Properties predicted by machine learning for materials that may not exist

[ML-r2SCAN+U] sodium vanadium oxide NaVO3 [P-1]: vibrational free energy (298 K) = 38 meV/atom
[ML-r2SCAN meta-GGA] copper strontium phosphide Cu3Sr2P2 [R-3m]: vibrational free energy (298 K) = -27 meV/atom